A fitted model's guesses for possibly hypothetical materials:

Calculations on the Sb–Ir antisite pair in lanthanum iridium antimonide (LaIrSb) (space group #62) (charge: 0) with ML-r2SCAN yield an energy to exchange two nearby atoms of 2.03 eV.
With ML-r2SCAN, we obtain for the Ni–Mg antisite pair in nickel magnesium silicide (Ni₇MgSi₈) (space group #2) (charge: 0) an energy to exchange two nearby atoms of 1.86 eV.
Calculations on the Ge–Sc antisite pair in LiScGeS₄ (space group #63) (charge: 0) with ML-r2SCAN yield an energy to exchange two nearby atoms of 1.59 eV.
Calculations on the Co–Pt antisite pair in Co-Pt compound CoPt₃ (space group #221) (charge: 0) with ML-r2SCAN yield an energy to exchange two nearby atoms of 0.57 eV.
Calculations on the C–N antisite pair in Ge(CN₂)₂ (space group #224) (charge: 0) with ML-r2SCAN yield an energy to exchange two nearby atoms of 2.68 eV.
With ML-r2SCAN, we obtain for the In–Sc antisite pair in Sc-In compound Sc₅In₃ (space group #193) (charge: 0) an energy to exchange two nearby atoms of 1.67 eV.
Calculations on the Mg–Ti antisite pair in Mg-Ti-In compound MgTi₃In₄ (space group #65) (charge: 0) with ML-r2SCAN yield an energy to exchange two nearby atoms of 0.42 eV.
With ML-r2SCAN, we obtain for Pt and V on each other's sites in ZnPtV2O8 (space group Pnnm) (charge: 0) an energy to exchange two nearby atoms of 2.16 eV.
Calculations on Ru and Ni on each other's sites in RuNi3 (space group P63/mmc) (charge: 0) with ML-r2SCAN yield an energy to exchange two nearby atoms of 0.05 eV.
With ML-r2SCAN, we obtain for In and Bi on each other's sites in Zr2InCBi (space group P-3m1) (charge: 0) an energy to exchange two nearby atoms of 0.74 eV.
Calculations on the Ag–Ga antisite pair in AgGa₂TeO₆ (space group #15) (charge: 0) with ML-r2SCAN yield an energy to exchange two nearby atoms of 1.21 eV.
Calculations on the Ba–Bi antisite pair in barium lanthanum bismuth oxide (BaLaBiO₄) (space group #74) (charge: 0) with ML-r2SCAN yield an energy to exchange two nearby atoms of 0.46 eV.
With ML-r2SCAN, we obtain for the Cl–Ti antisite pair in DyTiO₃Cl (space group #12) (charge: 0) an energy to exchange two nearby atoms of 6.29 eV.
With ML-r2SCAN, we obtain for the Ge–Ir antisite pair in iridium germanide (IrGe₄) (space group #152) (charge: 0) an energy to exchange two nearby atoms of 2.52 eV.
Calculations on the Be–Ni antisite pair in Ca-Ni-Be compound Ca₃Ni₄Be₄ (space group #217) (charge: 0) with ML-r2SCAN yield an energy to exchange two nearby atoms of 0.66 eV.
Calculations on the Ru–Hf antisite pair in hafnium ruthenium carbide (Hf₃RuC₄) (space group #71) (charge: 0) with ML-r2SCAN yield an energy to exchange two nearby atoms of 2.42 eV.
Calculations on the Ga–Rh antisite pair in Ba-Ag-Rh-Ga compound Ba₂AgRh₄Ga₃ (space group #115) (charge: 0) with ML-r2SCAN yield an energy to exchange two nearby atoms of 0.96 eV.
With ML-r2SCAN+rVV10, we obtain for the Te–Zr antisite pair in zirconium telluride (ZrTe) (space group #225) (charge: 0) an energy to exchange two nearby atoms of 3.78 eV.
Calculations on the Li–Bi antisite pair in lithium bismuth tungsten oxide (LiBiW₂O₈) (space group #13) (charge: 0) with ML-r2SCAN+U yield an energy to exchange two nearby atoms of 0.86 eV.
Calculations on the Cr–Ti antisite pair in lithium chromium titanium telluride (LiCr₂TiTe₆) (space group #164) (charge: 0) with ML-r2SCAN+rVV10 yield an energy to exchange two nearby atoms of 0.07 eV.
With ML-r2SCAN, we obtain for the Al–Ti antisite pair in Ti₄Al₂GePt₂ (space group #99) (charge: 0) an energy to exchange two nearby atoms of 0.60 eV.
With ML-r2SCAN, we obtain for the Au–Pd antisite pair in Au-Pd compound AuPd (space group #123) (charge: 0) an energy to exchange two nearby atoms of 0.26 eV.
Calculations on the Ta–Co antisite pair in magnesium tantalum cobalt oxide (MgTa₄Co₇O₂₀) (space group #147) (charge: 0) with ML-r2SCAN+U yield an energy to exchange two nearby atoms of 0.85 eV.
With ML-r2SCAN, we obtain for the P–Hf antisite pair in hafnium nickel phosphide (HfNi₄P₂) (space group #136) (charge: 0) an energy to exchange two nearby atoms of 3.74 eV.